Compound, Symmetry, System, Functional, Remark, Result
ZnCr2(PO4)2, C2/c, -, ML-r2SCAN+U, -, estimated band gap 1.86 eV
interface between Ag (001) and YOF (0001), -, -, ML-r2SCAN+rVV10, this method failed a lab check, work of separation 0.44 J/m²
YCuOS, Pmmn, -, ML-DFT-HSE06, -, static dielectric constant 17.1
ordered Ge0.5Si2.5As2, C2/m, -, ML-DFT-r2SCAN, -, hole mass 0.49 m_e
Sr3B2S6, C2/c, point defect V(S), ML-r2SCAN with HSE06 band edges, further charges may be stable, transition level above valence band (+1/0) 1.90 eV
barium molybdenum oxide BaMo2O4, Fd-3m, "molybdenum–barium anti-site defect pair, charge: 0", ML-r2SCAN+U, -, energy to exchange two nearby atoms 3.74 eV
Ce2Hf2CN3, R3, "neutral C vacancy, C-rich", ML-DFT-r2SCAN, -, formation energy 1.72 eV
barium strontium oxide BaSr2O3, P-3m1, "(10-12)-oriented surface, from the bulk band edges", ML-DFT-HSE06, -, ionization potential 4.40 eV
Nd-Y-Fe compound NdYFe4, F-43m, -, ML-DFT-r2SCAN, -, bulk modulus 86 GPa
interface of ZnxCd1−xSe (x = 0.375) with AlP on InP(110), -, -, ML-HSE06 with spin–orbit coupling, this method failed a lab check, hole barrier from the first layer into the second -0.25 eV
magnesium scandium tantalum sulfide Mg2Sc3TaS8, R-3m, -, ML-DFT-r2SCAN, -, hole mass 2.30 m_e
Be4GeSe5, P3m1, -, ML-DFT-r2SCAN, -, electronic permittivity by r2SCAN 7.26
Ti2O (01-11) on top of RhTe (10-10), -, -, ML-r2SCAN+rVV10, this method failed a lab check, work of separation 2.44 J/m²
Na6MgZn2Sb3Cl3, P-3m1, Na vacancy, "an ML model of the study of a defect (r2SCAN, against HSE06's band edges)", further charges may be stable, "defect's formation energy in mid-gap, under the growth that favours it 0.25 eV"
Mg3MnO4, Pmmm, (010) surface, ML-r2SCAN+U, -, surface energy 1.00 J/m²
ordered Ba0.75Sr2.25ScP3, P212121, -, ML-r2SCAN+rVV10, -, mean electron effective mass 2.01 electron masses
V-Hf compound V4Hf3, P-3m1, -, ML-DFT-r2SCAN, -, resistivity at 300 K 118 μΩ cm
strontium zirconium nitride Sr4ZrN4, P63/mmc, -, "ML-HSE06, on the structure from r2SCAN", -, electronic permittivity in HSE06 5.16
RbNp2Br6Cl2, P-1, -, ML-r2SCAN+U, -, plasma frequency 0.33 eV
"amorphous SiO2/HfO2 with a mixed-oxide dipole layer (50% Al, 50% Sm)", -, -, ML-DFT-r2SCAN, a learned potential made the glass; this method failed a lab check; the HfO2 is largely crystalline, threshold shift -0.253 V
cubic ZnS (110)/ZrSe2 (0001) stack, -, -, ML-r2SCAN+rVV10 with HSE06 band edges, -, valence offset (film less substrate) -0.72 eV
In2Po4O11, C2/c, at 300 kelvin, ML-DFT-r2SCAN, -, isotopically pure lattice thermal conductivity 1.83 W/(m K)
Y-Ta-Pt compound Y3TaPt12, P4/mmm, (111)-oriented surface, ML-DFT-r2SCAN, -, work function 4.35 eV
LiCuB2O4(10-3), P-1, -, ML-DFT-r2SCAN, -, ionization potential 4.32 eV